Neural-network predictions for possibly hypothetical materials (not first-principles results)

ML-r2SCAN with HSE06's shift run on amorphous Nb53Zr47 oxide (remark: a learned potential made the glass; this method failed a lab check) finished: estimated E_Tauc = 4.29 eV
ML-r2SCAN+rVV10 run on SnCl4 [#85] finished: shear modulus of elasticity = 5.9 GPa
ML-r2SCAN+rVV10 run on La2SnSb2Te3 [#129] finished: estimated energy gap = 0.00 eV
ML-r²SCAN run on (110) MgCo2Ge surface [#225] finished: surface energy σ = 1.44 J/m²
ML-r2SCAN+rVV10 run on Ag2SnTeS2 [Imm2] finished: shear modulus of elasticity = 11.4 GPa
ML-TASK run on TbBiV2O8 [#119] (remark: 4f levels left out) finished: estimated energy gap = 3.42 eV
ML-r2SCAN+rVV10 with HSE06 band edges run on MgHgSn2As4 [I-4], Ti on Sn's site, in the growth that favours it most (remark: further charges may be stable) finished: formation energy ΔEf with the Fermi level at the center of the bandgap = 1.46 eV
ML-r²SCAN run on Zr3Cu5Al6 [Pmmn] finished: bare plasma frequency ωpl = 2.83 eV
ML-r²SCAN run on CeAu2Al2 [P4/mbm] finished: shear modulus of elasticity = 47.2 GPa
ML-r2SCAN and r2SCAN+rVV10 run on NaYSe2 [#166] finished: electronic dielectric constant = 5.41
ML-HSE run on SrSb2F12 [P-4m2] finished: electronic dielectric constant = 1.96
ML-r2SCAN+rVV10 run on film of tetragonal LaOBr(001) on cubic Ar(110) (remark: this method failed a lab check) finished: separation work = 0.14 J/m²
ML-r2SCAN with HSE06 band edges run on Zr3In/α-Ga2O3(0001) Schottky contact (remark: this method failed a lab check) finished: n-SBH = -0.04 eV
ML-r²SCAN run on (130) Nb2MoCoB3 surface [#63] finished: surface energy σ = 3.24 J/m²
ML-r2SCAN+rVV10 run on amorphous Hf78Si17O5 at 2.865 g/cm³ (remark: a learned potential made the glass) finished: elastic modulus = 152 GPa
ML-r²SCAN run on Cd3PtN [#221], neutral N-site vacancy, under nitrogen-rich conditions finished: E_form = -0.11 eV
ML-HSE06, on the structure from r2SCAN+U run on NaNiB3O7 [#67] finished: electronic dielectric constant = 4.25
ML-r2SCAN with HSE06's shift run on a-La0.4Ta0.39Al0.21O1.89 (remark: a learned potential made the glass; this method failed a lab check) finished: estimated E_Tauc = 5.13 eV
ML-r2SCAN with HSE06 band edges run on ZnAl10O16 [R3m], Li on Zn's site (remark: further charges may be stable) finished: (0/−) acceptor level above the valence band = 1.33 eV
ML-HSE06 + spin-orbit coupling run on In0.625Ga0.375Sb/In0.375Al0.625As0.6875Sb0.3125 on GaAs(001) (remark: this method failed a lab check) finished: CBM of the second layer relative to the first layer = 0.37 eV
ML-r²SCAN run on SrZr4(AsO4)6 [R-3], (01-12) surface, from the bulk band edges finished: E_vac − E_VBM = 8.09 eV
ML-r2SCAN with HSE06 band edges run on NiSn(PO4)2 [#12], C on the O site, growth conditions giving the lowest defect formation energy (remark: further charges may be stable) finished: formation energy ΔEf with the Fermi level at the center of the bandgap = 5.30 eV
ML-r2SCAN+rVV10 run on Na2InGaTe4 [#14] finished: formation energy = -0.71 eV atom⁻¹
ML-r²SCAN run on MgIn2O4 [P2/c], (010) surface finished: E_vac − E_VBM = 6.07 eV